amorphous Ni79Hf18Zn3 oxide | ML-r²SCAN with HSE06's shift (remark: a learned potential made the glass; this method failed a lab check) | estimated E_Tauc: 4.24 eV
amorphous BiSiTaLaOx (Bi:Si:Ta:La = 40:39:16:5) | ML-r²SCAN with HSE06's shift (remark: a learned potential made the glass; this method failed a lab check) | estimated E_Tauc: 4.21 eV
triclinic Cs8Cu16AlV7Se32 (P1) | ML-r²SCAN+rVV10 | estimated band-gap energy: 0.65 eV
rhombohedral ZnCdO2 (R-3m), (01-12) surface, from the bulk band edges | ML-DFT (r2SCAN) | ionization energy: 5.81 eV
triclinic Mn5Ge (P-1), (2-11) surface | ML-DFT (r2SCAN) | surface formation energy: 1.36 J m-2
V4Cu4Se7O7 (Cm) | ML-r²SCAN+U | estimated band-gap energy: 0.00 eV
monoclinic Ag2As15Pt3 (C2/c) | ML-DFT (r2SCAN) | intrinsic resistivity at 300 K: 105 μΩ-cm
Ag(001) deposited on GeO2(100) (rutile structure) | ML-r²SCAN+rVV10 with HSE06 band edges | n-type Schottky barrier: -0.33 eV
Mg2MnO4F3 (Cm) | ML-r²SCAN+U (remark: without LO-TO splitting) | highest phonon wavenumber at q = 0 (without LO–TO splitting): 965 1/cm
RaBiO2Br (Cmcm), interstitial Br | ML-hybrid DFT (HSE06) (remark: further charges may be stable) | charge-state transition level (+/0) referenced to the VBM: 1.19 eV
triclinic VSi10H36C20N2O9 (P-1) | ML-hybrid DFT (HSE06) | ion-clamped dielectric constant: 2.72
RbHgF3(100)/NbSi2(0001) interface, fit 2 | ML-r²SCAN+rVV10 (remark: this method failed a lab check) | interface separation energy: 2.82 J m-2
PbTi3O7(101)/α-W(110) interface | ML-r²SCAN+rVV10 (remark: this method failed a lab check) | interface separation energy: 2.07 J m-2
FeBF6 (Fm-3m) | ML-r²SCAN+U | CBM effective mass: 23.7 m₀
amorphous Lu-Ca-Y-O-N (cation ratio Lu:Ca:Y = 59:22:19, N/(N+O) = 0.47) | ML-r²SCAN with HSE06's shift (remark: a learned potential made the glass; this method failed a lab check) | estimated E_Tauc: 2.93 eV
crystalline VW gate electrode on a-SiO2 | ML-DFT (r2SCAN) (remark: a learned potential made the glass; this method failed a lab check) | EWF: 4.19 eV
monolayer ZrSe3 on Cu3Au(111) | ML-r²SCAN+rVV10 with HSE06 band edges (remark: this method failed a lab check) | n-type Schottky barrier: 0.27 eV
GaSb/In0.6875Al0.0625Ga0.25As0.75Sb0.25 heterostructure, coherently strained to (001)-oriented GaAs | ML-HSE06 with spin–orbit coupling (remark: this method failed a lab check) | valence band lineup (first layer measured from the second layer): 0.54 eV
Sr12U2As6Br2O7 (R3) | ML-r²SCAN+rVV10 | valence-band hole effective mass: 24.1 m₀
LaCuTeS (P21/c), N on S's site | ML-DD-RSH-CAM (remark: further charges may be stable) | charge-state transition level (0/-) referenced to the VBM: 0.00 eV
monoclinic La8Rh3Ir2 (C2/m) | ML-r²SCAN, from the Fermi surface | mean plasma frequency: 2.45 eV
cubic Zn10SnHg5Te16 (I-43m) | ML-hybrid DFT (HSE06) | estimated band-gap energy: 0.90 eV
TiAl(101) deposited on Ta-terminated Ta2AlC(0001) (211 MAX type) | ML-r²SCAN+rVV10 (remark: this method failed a lab check) | work of interfacial separation per unit area: 4.52 J m-2
FeTi gate electrode on a-ZrO2, interfacial oxygen 4.5 nm⁻² | ML-DFT (r2SCAN) (remark: a learned potential made the glass) | unrelaxed work of separation: 4.08 J m-2